Machine-learning estimates, not calculations

## aluminum (111) [Fm-3m] on a tungsten (110) [Pm-3n] substrate
ML-estimated r2SCAN+rVV10 results
work of separation per unit area: 4.3 J/m2

## Zr2InN (0001) [P6_3/mmc] on a zinc oxide (0001)A [P6_3mc] substrate
ML-estimated r2SCAN+rVV10 results
remark: this method failed a lab check: work of separation
work of separation per unit area: 4 J/m2

## I41/amd CaCrO4(110) on I41/amd YPO4(110)
ML-estimated r2SCAN+rVV10 results
work of separation per unit area: 0.9 J/m2

## chromium dioxide (100) [P4_2/mnm] on a Cu2CdSiTe4 (001) [I-42m] substrate
ML-estimated r2SCAN+rVV10 results
remark: this method failed a lab check: work of separation
work of separation per unit area: 0.9 J/m2